Properties predicted by machine learning for real and hypothetical materials (not first-principles results).

At the ML-DFT (r2SCAN) level, intermetallic TaNb5VFe (Pbam) shows a reflectance (650 nm) of 63.7 %. At the ML-DFT (r2SCAN) level, SnReCu5ScTh (P-6) shows a reflectance (650 nm) of 57.2 %. At the ML-DFT (r2SCAN) level, Sr2Mg2Cu9Pt2 (R3) shows a reflectance (650 nm) of 65.5 %. At the ML-DFT (r2SCAN) level, PtAu3H (R3m) shows a reflectance (650 nm) of 64.5 %. According to ML-r²SCAN+rVV10, La6TeSe2Zn3 (Imm2) has a reflectance (650 nm) of 51.0 %. At the ML-DFT (r2SCAN) level, intermetallic Sr3Ru4Pt4 (I-43m) shows a reflectance (650 nm) of 61.9 %. At the ML-DFT (r2SCAN) level, YNi2Sb2 (P4/nmm) shows a reflectance (650 nm) of 52.0 %. At the ML-DFT (r2SCAN) level, intermetallic Sc5In5Ni12Pt18 (Pm) shows a reflectance (650 nm) of 60.4 %. At the ML-DFT (r2SCAN) level, chromium copper antimonide (Cr5Cu2Sb) (I4/mmm) shows a reflectance (650 nm) of 51.8 %. According to ML-DFT (r2SCAN), hafnium arsenide (HfAs2) (C2/m) has a reflectance (650 nm) of 48.8 %. At the ML-DFT (r2SCAN) level, LiTb5Sn3 (P63/mcm) shows a reflectance (650 nm) of 46.5 %. At the ML-DFT (r2SCAN) level, intermetallic CaLiZn2Al2 (P-3m1) shows a reflectance (650 nm) of 58.4 %.